Estimated by a model fitted to DFT

estimated hybrid DFT (HSE06) gives the In–C complex (In_Al–C_O) in α-alumina (remark: shallow levels aren't counted) a transition level ε(1−/0) measured from the VBM of 3.66 eV.
ML-hybrid DFT (HSE06) predicts that the H–Cu complex (Hᵢ–Cuᵢ) in α-quartz silica (P3₂21) has a binding energy (isolated defects minus complex) for (Cuᵢ-Hᵢ)•• formed from Cuᵢ• + Hᵢ• of -1.08 eV.
ML-predicted hybrid DFT (HSE06) gives the Cr–P complex (Crᵢ–P_C) in diamond (carbon) a binding energy (isolated defects minus complex) for (P_C-Crᵢ)′ formed from P_C× + Crᵢ′ of 2.84 eV.
estimated hybrid DFT (HSE06) predicts that the F–Al complex (Fᵢ–Al_Sn) in tetragonal tin monoxide has a binding energy (isolated defects minus complex) for (Al_Sn-Fᵢ)× formed from Al_Sn• + Fᵢ′ of 0.63 eV.
surrogate DFT (r2SCAN) gives Be migration by the interstitial mechanism in ZrO2 (P42/nmc) (tetragonal, charge +2) a migration barrier of 1.17 eV.
ML-estimated hybrid DFT (HSE06) gives the Li–Hf complex (Li_Sn–Hf_Sn) in rutile tin dioxide a binding energy (isolated defects minus complex) for (Hf_Sn-Li_Sn)′′ formed from Hf_Sn× + Li_Sn′′ of 0.62 eV.
ML-hybrid DFT (HSE06) predicts that Sc on Al's site next to Y on Al's site in wurtzite AlN (P63mc) (remark: shallow levels aren't counted) has a transition level ε(1−/0) measured from the VBM of 5.48 eV.
ML-predicted DFT (r2SCAN) gives Pt migration by the vacancy mechanism in ZrN (Fm-3m) (rock-salt, on Zr's site, paired with a vacancy of Zr) a migration barrier of 3.66 eV.
ML-predicted hybrid DFT (HSE06) gives the Sc–Mg complex (Sc_Ga–Mg_Ga) in IGZO (P2/m) (an ordered alloy) (remark: shallow levels aren't counted) a transition level ε(0/1+) measured from the VBM of 0.11 eV.
ML-predicted DFT (r2SCAN) predicts that Mo migration by the interstitial mechanism in ZnSe (F-43m) (zinc-blende, charge +3) has a migration barrier of 1.36 eV.
ML-predicted hybrid DFT (HSE06) predicts that the N–Mo complex (N_O–Mo_La) in hexagonal lanthanum oxide (P3̄m1) has a binding energy (isolated defects minus complex) for (Mo_La-N_O)• formed from Mo_La•• + N_O′ of 1.3 eV.
ML-hybrid DFT (HSE06) predicts that interstitial F next to interstitial Na in wurtzite GaN (P63mc) has a binding energy (isolated defects minus complex) for EF at the CBM of 0.85 eV.
ML-estimated hybrid DFT (HSE06) gives Cl on N's site next to Si on B's site in h-BN (P63/mmc) (remark: shallow levels aren't counted) a transition level ε(1−/1+) measured from the VBM of 4.79 eV.
ML-estimated hybrid DFT (HSE06) gives Lu migration by the interstitial mechanism in HfO2 (P21/c) (monoclinic, charge +3) a migration barrier of 2.42 eV.
estimated hybrid DFT (HSE06) gives the Ge–Cd complex (Ge_Zr–Cd_Hf) in ordered Hf₀.₅Zr₀.₅O₂ (Pc) (an ordered alloy) a binding energy (isolated defects minus complex) for neutral defects of 0.59 eV.
ML-estimated DFT (r2SCAN) gives vacancy-assisted diffusion of substitutional Cu on Au sites in gold (Fm3̄m) (fcc) a migration barrier of 0.48 eV.
ML-predicted hybrid DFT (HSE06) predicts that the Zn–Sn complex (Zn_Ge–Sn_Ge) in germanium-I has a binding energy (isolated defects minus complex) for (Sn_Ge-Zn_Ge)′′ formed from Sn_Ge× + Zn_Ge′′ of -0.08 eV.
ML-predicted hybrid DFT (HSE06) gives the Y–Ag complex (Y_In–Ag_In) in cubic indium oxide a binding energy (isolated defects minus complex) for EF at midgap of 0.13 eV.
estimated hybrid DFT (HSE06) predicts that the Pt–Ga complex (Pt_Si–Ga_C) in 4H-silicon carbide (P6₃mc) (remark: shallow levels aren't counted) has a transition level ε(1−/0) measured from the VBM of 1.42 eV.
surrogate hybrid DFT (HSE06) predicts that the Co–Be complex (Coᵢ–Beᵢ) in cubic indium phosphide (F4̄3m) has a binding energy (isolated defects minus complex) for EF at the CBM of 0.47 eV.
ML-predicted hybrid DFT (HSE06) gives B on Ge's site next to interstitial Be in zinc-blende SiGe (F-43m) (an ordered alloy) a binding energy (isolated defects minus complex) for neutral defects of 0.85 eV.
estimated hybrid DFT (HSE06) gives the Mn–La complex (Mnᵢ–La_Si) in beta-silicon nitride (P6₃/m) (remark: shallow levels aren't counted) a transition level ε(1+/2+) measured from the VBM of 1.03 eV.
estimated hybrid DFT (HSE06) gives C on Se's site next to interstitial F in 2H-WSe2 (P63/mmc) a binding energy (isolated defects minus complex) for (C_Se-Fᵢ)′ formed from C_Se× + Fᵢ′ of 0.45 eV.
ML-predicted hybrid DFT (HSE06) predicts that the In–Ag complex (In_Si–Ag_Si) in diamond cubic silicon (Fd3̄m) (remark: shallow levels aren't counted) has a transition level ε(1−/0) measured down from the CBM of 0.47 eV.
ML-hybrid DFT (HSE06) gives the Na–F complex (Naᵢ–Fᵢ) in anatase (titanium dioxide) a binding energy (isolated defects minus complex) for EF at midgap of 0.31 eV.
estimated hybrid DFT (HSE06) gives the Na–N complex (Na_In–N_As) in CuAu-type In₀.₅Ga₀.₅As (an ordered alloy) a binding energy (isolated defects minus complex) for EF at the CBM of 0.7 eV.
estimated hybrid DFT (HSE06) gives the C–As complex (C_O–As_Ge) in tetragonal germanium dioxide a binding energy (isolated defects minus complex) for EF at midgap of 0.86 eV.
ML-hybrid DFT (HSE06) predicts that the vacancy–Sn complex (V_Zn–Sn_Zn) in cubic zinc sulfide (remark: shallow levels aren't counted) has a transition level ε(0/2+) measured from the VBM of 0.28 eV.
ML-estimated DFT (r2SCAN) predicts that Nb diffusing interstitially in gallium phosphide (F4̄3m) (zinc-blende, q = +1) has a migration barrier of 1.4 eV.
ML-estimated hybrid DFT (HSE06) predicts that the N–Al complex (N_O–Al_Ga) in β-gallium oxide (C2/m) has a binding energy (isolated defects minus complex) for (Al_Ga-N_O)• formed from Al_Ga× + N_O• of -0.15 eV.
ML-DFT (r2SCAN) gives Se diffusing interstitially in beryllium oxide (P6₃mc) (wurtzite, q = +1) a migration barrier of 1.61 eV.
ML-estimated hybrid DFT (HSE06) gives Pt migration by the interstitial mechanism in ZrSiO4 (I41/amd) (zircon-type, charge 0) a migration barrier of 0.57 eV.